Machine-learning estimates for materials that may not exist (not first-principles results)

1. ordered Sc2Se0.5S2.5 (#12), nitrogen dopant on a selenium site, in the growth environment that most promotes this defect: ML-r2SCAN with HSE06 band edges (remark: further charges may be stable) formation energy with Fermi level in mid gap 2.21 eV
2. Ca1 Ge3 Zn1 (#107): ML-DFT (r2SCAN) shear modulus 16.9 GPa
3. Ga2 O2 Se1 (#194), neutral vacant selenium site, Se-rich growth conditions: ML-DFT (r2SCAN) formation energy 2.28 eV
4. Ba0.5Sr0.5Hf0.5Sn0.5O3/Ba0.5Sr0.5ZrO3 heterojunction on SrTiO3(001): an ML model of a dielectric-dependent hybrid+SOC (remark: this method failed a lab check) electron barrier from the first layer into the second -1.21 eV
5. Ba2 Cl3 Cr3 F11 Rb2 (#5): ML-hybrid DFT (HSE06) predicted band gap 3.43 eV
6. Cs1 Ge3 O14 Ta1 Te2 (#188): ML-DFT (r2SCAN) (remark: without LO-TO splitting) highest zone-center phonon frequency 916 cm-1
7. MgO(100) deposited on Mg2PN3(100): ML-r2SCAN+rVV10 with HSE06 band edges valence offset (film less substrate) -1.89 eV
8. Ag1 Rh1 S2 (#160), at T = 300 K: ML-DFT (r2SCAN) isotopically pure lattice thermal conductivity 4.6 W/(m K)
9. P2O5 (C2/c), (101) surface, from the bulk band edges: ML-DFT (r2SCAN) ionization energy 9.28 eV
10. In1 Nd1 O1 (#129): ML-hybrid DFT (HSE06) (remark: 4f levels left out) predicted band gap 0.00 eV
11. Co8 Os1 Se8 (#225), neutral vacant osmium site, Os-rich growth conditions: ML-DFT (r2SCAN) formation energy 0.24 eV
12. amorphous Zn57W33In10 oxide: ML-r2SCAN+rVV10 (remark: a learned potential made the glass) Young's modulus 62 GPa